# A fitted model's guesses (not first-principles results)

ML-r²SCAN with hybrid band edges gives a film of LaTaO₄ on Ge (remark: a learned potential made the glass; this method failed a lab check) a ΔE_c (barrier for electrons) of 2.51 eV.
ML-r²SCAN predicts that SrAgZn3 [Fmm2] has a plasma frequency of 5.22 eV.
ML-r²SCAN+rVV10 gives Pd(100) [Fm3̄m] on an Al₂O₃(011̄2) [R3̄c] substrate, coincidence cell 2 (remark: this method failed a lab check) a work of interfacial separation of 1.46 J/m2.
ML-r²SCAN with HSE06 band edges gives Fe on Cu's site in KBi2CuS4 [Cmc21] (in the growth that favours it most) (remark: further charges may be stable) a formation energy for E_F in the middle of the band gap of 0.40 eV.
ML-r²SCAN+rVV10 with HSE06 band edges gives Ni(001) on PbWO4(101) (scheelite structure) an n-type barrier height of 1.86 eV.
ML-r²SCAN with HSE06 band edges predicts that a substitutional silver impurity at the gallium site in CuBeGaSe₃ [No. 8] (in the growth that favours it most) (remark: further charges may be stable) has a formation energy for E_F in the middle of the band gap of 0.17 eV.
ML-r²SCAN predicts that amorphous Si52La43Sc5 oxide (remark: a learned potential made the glass) has an estimated E_g (with band tails) of 4.55 eV.
ML-r²SCAN predicts that the Zn_S + S_Zn antisite pair in Be₂₆Zn₂Se₁₅S₁₅ [No. 156] (charge: 0) has a formation energy of a pair of neighbouring anti-site defects of 4.56 eV.
ML-r²SCAN+rVV10 gives CuPuCl5 [C2/c] an effective hole mass of 5.3 m0.
ML-r²SCAN+rVV10 gives Ir₂P(100) [Fm3̄m] on a Rb₂P₃(011) [Fmmm] substrate (remark: this method failed a lab check) a work of interfacial separation of 2.08 J/m2.
ML-r²SCAN+rVV10 gives a film of Ti(0001) on LiTaO₃(101̄0) (lithium niobate structure) (remark: this method failed a lab check) a work of separation (WoS) of 2.68 J/m2.
ML-r²SCANh gives ZnCd3Te3Se [Pna21] an ε_inf of 6.80.
ML-r²SCAN+rVV10 predicts that the (101̄4) surface of SrCdBi₂ [No. 155] has a vacuum work function of 3.83 eV.
ML-HSE gives Sr₃HfZr₂F₁₈ [No. 4] an estimated bandgap of 8.42 eV.
ML-r²SCAN predicts that CaNi₂MoO₇ [No. 2] (at 300 K) has a κ_lat without phonon-isotope scattering of 2.53 W/(m·K).
ML-r²SCAN+U predicts that BaLaMoTcO₆ [No. 7] (remark: without LO-TO splitting) has a maximum zone-center phonon frequency (no LO-TO splitting) of 706 1/cm.
ML-r²SCAN+rVV10 gives Cr₂GePSe₆SO [No. 2] an electron effective mass m* of 1.80 m0.
ML-r²SCAN with HSE06's shift gives a-SiAlZrOx (Si:Al:Zr = 58:23:19) (remark: a learned potential made the glass; this method failed a lab check) an estimated Tauc band gap of 5.80 eV.
ML-r²SCAN predicts that TaW₂Os [No. 129] has a shear modulus of 134 GPa.
ML-r²SCAN predicts that the interface between Sc₂Pt and AlAs(001) has an interfacial energy of -0.04 J/m2.
ML-HSE06+SOC predicts that the Ga₀.₀₆₂₅Al₀.₉₃₇₅Sb/InP₀.₅₆₂₅As₀.₄₃₇₅ heterojunction grown on GaSb(001) (remark: this method failed a lab check) has a conduction band offset ΔE_c (positive if lower in Al₀.₉₃₇₅Ga₀.₀₆₂₅Sb) of -1.15 eV.
ML-r²SCAN gives the (001) surface of Sc₂W₄O₁₅ [No. 2] a specific surface energy of 0.36 J/m2.
ML-r²SCAN predicts that LiCaAlH6 [R3] has a shear modulus of 31.4 GPa.
ML-r²SCAN predicts that the S_Si + Si_S antisite pair in SSi [No. 198] (charge: 0) has a formation energy of a pair of neighbouring anti-site defects of 3.48 eV.